{"formula": "IrSn2/Si(110) interface", "xc": "ML-r2SCAN with HSE06 band edges", "remark": "this method failed a lab check", "n-SBH [eV]": 0.67}
{"formula": "orthorhombic VSrSi4O11", "sg": "Pna21", "xc": "ML-DFT-HSE06", "predicted VBM–CBM gap [eV]": 3.95}
{"formula": "orthorhombic VMgCuO4", "sg": "Cmcm", "case": "Al_Mg defect, in the growth that favours it most", "xc": "ML-r2SCAN with HSE06 band edges", "remark": "further charges may be stable", "formation energy with the Fermi level at midgap [eV]": 1.10}
{"formula": "rhombohedral InLaCa3Se6", "sg": "R-3c", "xc": "ML-r2SCAN+rVV10", "remark": "without LO-TO splitting", "highest-frequency Γ mode without LO–TO splitting [cm^-1]": 232}
{"formula": "hexagonal Na3P (trisodium phosphide)", "sg": "P63/mmc", "case": "(0001)-oriented surface, from the bulk band edges", "xc": "ML-DFT-HSE06", "VBM depth below vacuum [eV]": 2.91}
{"formula": "monoclinic Pd3CaO6", "sg": "C2/m", "xc": "ML-DFT-r2SCAN", "isotopically pure average lattice thermal conductivity at 300 K (r2SCAN, BTE) [W m⁻¹ K⁻¹]": 18.0}
{"formula": "CaAl9Sn5", "sg": "P3", "xc": "ML-DFT-r2SCAN", "plasma energy [eV]": 4.20}
{"formula": "rhombohedral Cd5Se4S (10-11) surface", "sg": "R3m", "xc": "ML-r2SCAN+rVV10", "VBM depth below vacuum [eV]": 5.93}
{"formula": "CuMoO3", "sg": "Pm-3m", "xc": "ML-DFT-r2SCAN", "formation enthalpy [eV/atom]": -1.42}
{"formula": "warwickite ScMgBO4", "xc": "ML-DFT-r2SCAN", "electronic dielectric permittivity εel (r2SCAN meta-GGA)": 3.36}
{"formula": "trigonal Ni10Na5Rb6O19", "sg": "P3", "xc": "ML-r2SCAN+U", "formation enthalpy [eV/atom]": -1.28}
{"formula": "orthorhombic Ni3La2Ge5", "sg": "Ibam", "case": "La vacancy hopping, path: the easiest", "xc": "ML-r2SCAN on a learned potential's paths", "diffusion barrier [eV]": 2.90}
{"formula": "Pt(111)–1L-SnSe2 interface", "xc": "ML-r2SCAN+rVV10 with HSE06 band edges", "remark": "this method failed a lab check", "n-SBH [eV]": 0.11}
{"formula": "amorphous Al82Hf18 oxynitride with 44% N", "xc": "ML-r2SCAN with HSE06's shift", "remark": "a learned potential made the glass; this method failed a lab check", "predicted Tauc gap energy ET [eV]": 4.16}
{"formula": "amorphous Co7P3 alloy", "xc": "ML-DFT-r2SCAN", "remark": "a learned potential made the glass", "formation energy [eV/atom]": -0.22}
{"formula": "orthorhombic Sn3Sc2Ca3", "sg": "Cmcm", "xc": "ML-DFT-r2SCAN", "plasma energy [eV]": 1.13}
{"formula": "a-Al29.4Mg6.1La3.7Si1.6O59.1", "xc": "ML-DFT-r2SCAN", "remark": "a learned potential made the glass", "predicted band gap including tail states [eV]": 4.04}
{"formula": "In0.6875Ga0.3125P/Al0.8125Ga0.1875As0.625P0.375, coherently strained to (001)-oriented GaAs0.75Sb0.25", "xc": "ML-HSE06 with spin–orbit coupling", "remark": "this method failed a lab check", "hole barrier from In0.6875Ga0.3125P into Al0.8125Ga0.1875As0.625P0.375 [eV]": 0.02}
{"formula": "orthorhombic Co2Si2SO5", "sg": "Fddd", "xc": "ML-DFT-r2SCAN", "remark": "without LO-TO splitting", "highest-frequency Γ mode without LO–TO splitting [cm^-1]": 1086}
{"formula": "Ba0.7Ge0.3O0.95N0.24/SiGe", "xc": "ML-r2SCAN with hybrid band edges", "remark": "a learned potential made the glass; this method failed a lab check", "electron barrier from SiGe into Ba0.7Ge0.3O0.95N0.24 [eV]": 1.02}
{"formula": "tetragonal MnGa2Se4 (manganese selenogallate)", "sg": "I-4", "xc": "ML-DFT-r2SCAN", "remark": "without LO-TO splitting", "highest-frequency Γ mode without LO–TO splitting [cm^-1]": 257}
{"formula": "MgWO4(010) grown on CaWO4(101)", "xc": "ML-r2SCAN+rVV10 with HSE06 band edges", "hole barrier from MgWO4 into CaWO4 [eV]": -0.37}
{"formula": "a-Ga23.6Ti16.4O43.8N16.2", "xc": "ML-DFT-r2SCAN", "remark": "a learned potential made the glass", "formation energy [eV/atom]": -2.06}
{"formula": "triclinic TlV8Ta7C16 (001) surface", "sg": "P-1", "xc": "ML-DFT-r2SCAN", "specific surface energy [J/m²]": 1.09}